Rough figures, taken from calculations and perturbed at random.

Note on Si-vacancy-assisted migration of Si-site P in fluorite-type NiSi$_2$: highest saddle-point energy for solute jumps with approximate DFT-r2SCAN is 1.05 eV.
The highest saddle-point energy for solute jumps obtained with approximate DFT-r2SCAN for La-vacancy-assisted migration of La-site Sn in hexagonal La$_2$O$_3$ (-2 charge state) is 1.24 eV.
The approximate DFT-r2SCAN number for the highest saddle-point energy for solute jumps of Zn-vacancy-assisted migration of Zn-site Al in zinc-blende ZnS (-1 charge state) is about 1.51 eV.
Modelling Pt-vacancy-assisted migration of Pt-site Sn in Pt with approximate DFT-r2SCAN, one finds that the highest saddle-point energy for solute jumps is 1.2 eV.
What does approximate DFT-r2SCAN give for the highest saddle-point energy for solute jumps of In-vacancy-assisted migration of In-site La in bixbyite In$_2$O$_3$ (-3 charge state)? 1.52 eV.
The approximate DFT-r2SCAN number for the highest saddle-point energy for solute jumps of Ti-vacancy-assisted migration of Ti-site Cr in C54 TiSi$_2$ is 3.41 eV.
The predicted highest saddle-point energy for solute jumps for B-vacancy-assisted migration of B-site In in zinc-blende BAs (-3 charge state) (remark: The r2SCAN search in 216 sites also met a path whose top is at only about 3.4 eV), using approximate DFT-HSE06, is 1.34 eV.
The approximate DFT-HSE06 data give the highest saddle-point energy for solute jumps for Sn-vacancy-assisted migration of Sn-site W in rutile SnO$_2$ (-2 charge state) as about 3.6 eV.
If you need the highest saddle-point energy for solute jumps for As-vacancy-assisted migration of As-site P in aluminum arsenide AlAs (-1 charge state), approximate DFT-HSE06 gives about 2.80 eV.
Within approximate DFT-HSE06, the highest saddle-point energy for solute jumps for Ti-vacancy-assisted migration of Ti-site Zr in anatase TiO$_2$ (-4 charge state) (remark: The r2SCAN search in 96 sites also met a path whose top is at only about 2.0 eV) comes to about 2.96 eV.
Property: highest saddle-point energy for solute jumps; system: O-vacancy-assisted migration of O-site N in α-quartz SiO$_2$ (-1 charge state) (remark: At the highest saddle the closed shell isn't the lowest electronic state); approximate DFT-HSE06 value: about 5.2 eV.
With approximate DFT-r2SCAN, the highest saddle-point energy for solute jumps for Au-vacancy-assisted migration of Au-site Ge in Au is 0.2 eV.
Method: approximate DFT-r2SCAN; property: highest saddle-point energy for solute jumps; structure: Cu-vacancy-assisted migration of Cu-site Mg in Cu; value: about 0.3 eV.
